Estimated by a model fitted to DFT

compound  symmetry  case  method  result
polar orthorhombic HfO2  -  substitutional Be on the Hf site with the N-on-O substitution as its nearest neighbour  surrogate HSE06  binding energy (positive if they attract) (Fermi level at the conduction band's bottom) -0.46 eV
alpha-quartz SiO2  P3221  F on O's site next to Sr on Si's site  estimated HSE06  energy released by the reaction F_O(+1) + Sr_Si(-2) → F_O–Sr_Si(-1) 4.32 eV
β-Ga2O3  C2/m  Hf at a site normally held by Ga and Ta at a site normally held by Ga side by side  ML-predicted HSE06  binding energy (positive if they attract) (between neutral defects) 0.17 eV
rock-salt MgO  -  Mn_Mg-V_O pair  estimated HSE06  binding energy with pair and constituents neutral 0.37 eV